Estimates for ideal, clean interfaces

| Crystal | Functional | Remark | Result |
|---|---|---|---|
| pyrochlore Bi2Ir2O7(110) deposited on rhombohedral RbHoO2(10-14) | estimated r2SCAN+rVV10 | this method failed a lab check: work of separation | interface separation energy 1.4 J/m2 |
| cubic TiRu(111) deposited on hexagonal ZnS(0001)A | estimated r2SCAN+rVV10 | this method failed a lab check: work of separation | interface separation energy 2.2 J/m2 |
| trigonal CaCd2Sb2(10-11) deposited on orthorhombic Te2SO7(010) | estimated r2SCAN+rVV10 | - | interface separation energy 0.4 J/m2 |
| P63/mmc Hf3Al3C5(0001) on Pm-3m HfIr3(111) | estimated r2SCAN+rVV10 | - | interface separation energy 4.6 J/m2 |
| orthorhombic RuP2(101) deposited on cubic CrN(100) | estimated r2SCAN+rVV10 | - | interface separation energy 1.8 J/m2 |
| rhombohedral RbNdSe2(0001) deposited on monoclinic YTaO4(010) | estimated r2SCAN+rVV10 | - | interface separation energy 0.3 J/m2 |
| cubic LaSn3(111) deposited on orthorhombic PtGe2(010) | estimated r2SCAN+rVV10 | - | interface separation energy 1.7 J/m2 |
| tetragonal InGaSb2(100) [zincblende (110)] deposited on monoclinic ZrSe3(001) | estimated r2SCAN+rVV10 | - | interface separation energy 0.3 J/m2 |
| Pnma LaCrO3(001) on R3c ZnSnO3(11-20) | estimated r2SCAN+rVV10 | - | interface separation energy 3 J/m2 |
| NiAl(110) bonded to TiSi-terminated Mn5Si3-structured Ti5Si3(0001) | estimated r2SCAN+rVV10 | this method has passed no lab check, and failed one on pairs that react | work of interfacial separation per unit area 2.8 J/m2 |
| orthorhombic Ni3B(001) deposited on hexagonal Sr(10-11) | estimated r2SCAN+rVV10 | - | interface separation energy 2.8 J/m2 |
| orthorhombic Ca2SnO4(101) deposited on cubic CdTe(100) | estimated r2SCAN+rVV10 | - | interface separation energy 0.7 J/m2 |